ML estimates for known or invented materials:

| formula | symmetry | theory | K0 [GPa] |
|---|---|---|---|
| Zn4Cr3Pd9Rh8 | No. 47 | ML-r²SCAN | 188 |